# Approximate values from a learned model for known or invented materials (not first-principles results)

| compound | space group | case | theory | remark | result |
|---|---|---|---|---|---|
| Ba3 Bi1 Hf2 O9 | P-3m1 | - | ML-r2SCAN | - | predicted band-gap energy 0.0 eV |
| Fe2 Ge3 In2 Y1 | Cmcm | yttrium vacancy migration, path: the easiest | ML-r2SCAN on a learned potential's paths | - | activation barrier for hopping 2.3 eV |
| non-crystalline YSiTiON (20.7 at.% Y, 15.6 at.% Si, 2.7 at.% Ti, 47.6 at.% O and 13.4 at.% N) | - | - | an ML model of a learned potential | - | density 4.2 g cm⁻³ |
| NbIr on alumina, with 2 interfacial O atoms per nm² | - | - | ML-r2SCAN | a learned potential made the glass; this method failed a lab check | EWF 4.4 eV |
| Ga8 Hf1 Mn4 | I4/mmm | - | ML-r2SCAN | - | plasma energy 3.2 eV |
| non-crystalline zinc germanium lanthanum gallium oxide (Ge/(Zn+Ge+La+Ga) = 0.33, La/(Zn+Ge+La+Ga) = 0.13, Ga/(Zn+Ge+La+Ga) = 0.1) | - | - | ML-r2SCAN+rVV10 | a learned potential made the glass | density 5.3 g cm⁻³ |
| Sr2Zn(BO3)2 | C2/m | - | ML-HSE06 | - | electronic contribution to the dielectric constant 3.1 |
| Na14Si4Se15 | P-43m | at 300 K | ML-r2SCAN+rVV10 | - | isotopically pure lattice thermal conductivity 0.5 W/m-K |
| I4 Na1 P1 | C2/c | (010) surface | an ML model of the study of adsorption in HSE06+D4 (starting from r2SCAN+rVV10's structures) | - | CO adsorption energy (HSE06+D4) -0.2 eV |
| C4H14Ti2O9I4 | Pc | - | ML-HSE06 | - | predicted band-gap energy 2.6 eV |
| silicon(001) contacted by MgRh | - | - | ML-r2SCAN with HSE06 band edges | this method failed a lab check | electron injection barrier 0.5 eV |
| Ca1 O6 Te1 Y1 | P312 | - | ML-r2SCAN+U | - | G 40 GPa |
| Hg1 Se1 | P3_221 | nitrogen on the selenium site | an ML model of the study of a defect (r2SCAN+rVV10, against HSE06's band edges) | further charges may be stable | defect formation enthalpy at mid-gap EF under the growth conditions most favourable to the defect 3.9 eV |
| As2 Ga4 S1 Sn1 | I-42m | (001) surface | ML-r2SCAN | - | ionization potential 5.0 eV |
| germanium/Ge0.6875Si0.3125 heterostructure, (001) orientation, at the in-plane lattice constant of GaAs | - | - | ML-HSE06 + SOC | this method failed a lab check | hole barrier from Ge into Si0.3125Ge0.6875 0.2 eV |
| non-crystalline aluminum silicon phosphorus oxide (Si/(Al+Si+P) = 0.27, P/(Al+Si+P) = 0.18) | - | - | ML-r2SCAN | a learned potential made the glass | static k value 5.6 |
| Ba4 O15 Pb1 Ti5 | Fm-3m | - | ML-r2SCAN+U | - | formation energy from the elements -3.3 eV/atom |
| amorphous SiO2/HfO2 stack with an oxide layer whose cations are 50% aluminum and 50% lutetium | - | - | ML-r2SCAN | a learned potential made the glass; this method failed a lab check; the HfO2 is largely crystalline | shift in threshold voltage -0.09 V |
| crystalline Ti3TaN4 on alumina | - | - | ML-r2SCAN | a learned potential made the glass; this method failed a lab check | EWF 3.3 eV |
| O2 Ra2 S4 Te1 Tl1 | Pc | neutral thallium vacancy, Tl-rich | ML-r2SCAN | - | formation energy E_f 1.4 eV |
| C5H12AlN | P21/c | - | ML-r2SCAN+rVV10 | - | average electron effective mass 1.8 m_e |
| film of P6_3/mmc Zr2InN(0001) on Pnma LaAsTe(001) | - | - | ML-r2SCAN+rVV10 | this method failed a lab check | ideal work of separation 2.4 J m-2 |
| aluminum nitride (0001) contacted by titanium aluminide | - | - | ML-r2SCAN | - | areal energy density of the interface 1.7 J m-2 |
| CsK2Au3As2 | R-3m | - | ML-r2SCAN+rVV10 | - | isotopically pure average lattice thermal conductivity at 300 K (r2SCAN, BTE) 0.6 W/m-K |
| GaP0.1875As0.8125/Ga0.6875Al0.3125As heterostructure, (110) orientation, at the in-plane lattice constant of AlAs0.25Sb0.75 | - | - | ML-HSE06 + SOC | this method failed a lab check | hole barrier from GaAs0.8125P0.1875 into Al0.3125Ga0.6875As 0.1 eV |
| Fe1 Ga1 P1 | Fddd | neutral iron vacancy, Fe-rich | ML-r2SCAN | - | formation energy E_f 1.1 eV |
| bilayer CoNiS4 | - | - | ML-r2SCAN+rVV10 | this method failed a lab check | W_sep 0.79 J m-2 |
| Y0.5La0.5InO3/strontium zirconate heterostructure, (001) orientation, at the in-plane lattice constant of SrZr0.25Sn0.75O3 | - | - | an ML model of a dielectric-dependent hybrid + SOC | this method failed a lab check | electron barrier from La0.5Y0.5InO3 into SrZrO3 0.4 eV |
| In2Si2Ni2BPt3 | P3m1 | - | ML-r2SCAN | - | mean linear CTE at 300 K 10 ppm/K |
| Ba3Si2O7 | P-1 | (011) surface | ML-r2SCAN+rVV10 | - | ionization potential 4.4 eV |
| Be3 Mg1 Te4 | I-42m | temperature: 300 | ML-r2SCAN | - | isotopically pure average lattice thermal conductivity at 300 K (r2SCAN, BTE) 23 W/m-K |
| S4 Se1 Zr1 | I4mm | - | ML-r2SCAN | - | electronic contribution to the dielectric constant 7.7 |